Estimates, from a fitted model

Columns: ML-estimated static dielectric constant; ML-estimated bulk modulus [GPa]; ML-estimated formation energy [eV/atom]; ML-estimated Debye temperature [K]; ML-estimated linear thermal expansion coefficient [10⁻⁶/K]
ErMgO3: 15.6 161 -3.38 500 9.9
Mg2AlO3Cl: 8.1 115 -3.03 650 10.6
Ca0.99La0.05Ti0.95Al0.01SiO5: 62 126 -3.33 610 8.6
BiHMoO8W: 26.6 73 -1.79 280 11.1
Sr0.02Ba1.98TbNbCe0.018O6.036: 41.2 143 -3.41 420 7.7
Sr2Zr(SiO4)2: 11.8 100 -3.47 480 7.9
Ba3BeNb2O9: 33.4 131 -3.20 430 10.4
Ta3Cr2Sb2H3O17: 19.0 158 -2.22 500 6.1